| compound | symmetry | case | theory | remark | transition level above valence band (+1/0) [eV] |
|---|---|---|---|---|---|
| Y3GaO6 | Cmc21 | O vacancy | ML-HSE06 hybrid DFT | further charges may be stable | 4.1 |